Machine-learning estimates, not calculations

## quartz (silica) [P3₂21], interstitial N atom next to Si-site Sr (Nᵢ–Sr_Si)
estimated DFT-HSE06 results
binding energy (positive if they attract) (Sr_Si(+1) + N_i(+2) → Sr_Si–N_i(+3)): 1.64 eV

## aluminum nitride, interstitial Cr atom next to Al-site Ti (Crᵢ–Ti_Al)
ML-estimated DFT-HSE06 results
binding energy (positive if they attract) (Ti_Al(-1) + Cr_i(0) → Ti_Al–Cr_i(-1)): 1.2 eV